Neural-network predictions for possibly hypothetical materials.

With ML-r2SCAN meta-GGA, we obtain for NaCoH4 (Cmcm) an enthalpy of formation of -0.1 eV per atom.